Predictions of a model fitted to DFT for materials that may not exist

Q: What does ML-r2SCAN+rVV10 give for CoAl(110) bonded to brookite-structured TiO2(001) (remark: this method failed a lab check)?
A: The work of separation is 1.39 J/m^2.

Task: estimate the ML-r2SCAN+rVV10 result for Rh(001) on MoN(10−10) (δ-MoN structure) (remark: this method failed a lab check).
Answer: work of separation 3.75 J/m^2

Q: What does ML-r2SCAN+rVV10 give for AgMg(110) bonded to Nb2O5(100) (remark: this method failed a lab check)?
A: The work of separation is 1.27 J/m^2.

Task: estimate the ML-r2SCAN+rVV10 result for Bi(0001) bonded to LiYF4(101) (remark: this method failed a lab check).
Answer: work of separation 0.20 J/m^2

Q: What does ML-r2SCAN+rVV10 give for Pd(111) bonded to B-terminated Mo2B(001) (remark: this method failed a lab check)?
A: The work of separation is 4.33 J/m^2.

Task: estimate the ML-r2SCAN+rVV10 result for CuPd(110) on W2B(101) (CuAl2 structure) (remark: this method failed a lab check).
Answer: work of separation 4.38 J/m^2

Task: estimate the ML-r2SCAN+rVV10 result for Al(111) on YVO4(110) (zircon structure) (remark: this method failed a lab check).
Answer: work of separation 0.88 J/m^2

Task: estimate the ML-r2SCAN+rVV10 result for Cu(111) bonded to NaTaO3(120) (remark: this method failed a lab check).
Answer: work of separation 0.65 J/m^2

Task: estimate the ML-r2SCAN+rVV10 result for Na(110) bonded to Ta-terminated TaB2(0001) (remark: this method failed a lab check).
Answer: work of separation 1.52 J/m^2

Task: estimate the ML-r2SCAN+rVV10 result for W(110) bonded to Sr-terminated SrVO3(001) (remark: this method failed a lab check).
Answer: work of separation 1.38 J/m^2

Q: What does ML-r2SCAN+rVV10 give for RuAl(110) on TiO2-ended SrTiO3(001) (cubic perovskite structure) (remark: this method failed a lab check)?
A: The work of separation is 1.71 J/m^2.

Q: What does ML-r2SCAN+rVV10 give for CuZn(110) bonded to LaOBr(001) (remark: this method failed a lab check)?
A: The work of separation is 0.27 J/m^2.